Machine-learning estimates, not calculations

{"compound": "GaN", "system": "N self-interstitial adjacent to an Y substitutional on Ga", "method": "ML-DFT-HSE06", "remark": "shallow levels aren't counted", "(+/0) CTL above the VBM [eV]": 1.71}
{"compound": "h-BN", "system": "B vacancy adjacent to a Sc substitutional on B", "method": "surrogate DFT-HSE06", "remark": "shallow levels aren't counted", "(0/−) CTL above the VBM [eV]": 2.35}
{"compound": "monoclinic ZrO2", "system": "interstitial Na adjacent to a Zn substitutional on Zr", "method": "ML-estimated DFT-HSE06", "remark": "shallow levels aren't counted", "(2+/+) CTL above the VBM [eV]": 0.28}
{"compound": "Si", "system": "Si self-interstitial adjacent to interstitial Li", "method": "surrogate DFT-HSE06", "remark": "shallow levels aren't counted", "(+/0) CTL above the VBM [eV]": 0.6}
{"compound": "α-quartz SiO2", "space_group": "P3221", "system": "N on O's site next to interstitial O", "method": "surrogate DFT-HSE06", "remark": "shallow levels aren't counted", "(+/0) CTL above the VBM [eV]": 1.83}
{"compound": "HfZrO4", "space_group": "Pc", "system": "Al on Zr's site next to interstitial Cr, an ordered alloy", "method": "ML-predicted DFT-HSE06", "remark": "shallow levels aren't counted", "(2−/3−) CTL above the VBM [eV]": 5.41}
{"compound": "diamond (C)", "system": "interstitial O adjacent to a substitutional As atom", "method": "ML-predicted DFT-HSE06", "remark": "shallow levels aren't counted", "(+/−) CTL above the VBM [eV]": 2.69}
{"compound": "AlAs", "system": "interstitial H adjacent to an As vacancy", "method": "ML-estimated DFT-HSE06", "remark": "shallow levels aren't counted", "(0/−) CTL above the VBM [eV]": 1.75}